Estimates for ideal, clean interfaces

Task: estimate the ML-predicted r2SCAN+rVV10 result for hexagonal TiB2(10-11)/cubic GaAs(110) (remark: this method failed a lab check: work of separation).
Answer: ideal work of separation (W_sep) 1.57 J m-2

Task: estimate the ML-predicted r2SCAN+rVV10 result for tetragonal TiAl3(001)/C15 LuIr2(110).
Answer: ideal work of separation (W_sep) 4.56 J m-2

Task: estimate the ML-predicted r2SCAN+rVV10 result for tetragonal CdZnTe2(100) [zincblende (110)]/chalcopyrite AgAlTe2(103).
Answer: ideal work of separation (W_sep) 0.4 J m-2

Task: estimate the ML-predicted r2SCAN+rVV10 result for monoclinic Ni3Sn4(100)/cubic V3Si(111).
Answer: ideal work of separation (W_sep) 3.73 J m-2